crystal	space group	theory	lowest Drude plasma frequency [eV]
YCuB3	I4mm	ML-r²SCAN	3.47